Estimates, from a fitted model

ML-estimated volume per atom [Å³]:
AlSe2Br4: 32.7
Fe2P7Cl: 15.20
PrCrS3: 19.13
Eu2Be2Sb3: 25.3
Cs4LiH3S4O16: 16.29
Li3Bi2I9: 36.2
tetragonal BaSm2HgS5 [No. 140]: 24.8
Te4WC4F6: 20.3
Sr7La4Se13: 28.8
tetragonal Cs2PdI2F4 [No. 139]: 26.9
KNbAgOF5: 15.22
HRhC4O4: 15.75
Ta2H6I2Se2Br8O: 24.8
Cs3CN3SO6: 19.44
Al2FeS4: 19.05
CaGaB4H3O10: 9.39
Ba2CoCu2BiO7: 14.58
AlNi2BO5: 8.90
LaMnO2: 14.52
TlGaBr4 [Pnma]: 33.9
RbTa3PbO9: 13.90
CoCuSe2O7: 12.69
AuIO: 22.7
Ba10Mg2P9: 31.4
Ag2CuSb2O14: 15.27
H4C6SeO2Cl2: 13.30
triclinic Ca7Na2As12Pb2O40 [No. 2]: 13.58
HfNiS2 [Pnma]: 16.94
Zn2ScVO6: 11.46
Zr0.05Hf0.95: 22.4
Ba2Mg2Nd2O: 31.6
monoclinic GaH2C2Br3O [No. 14]: 21.0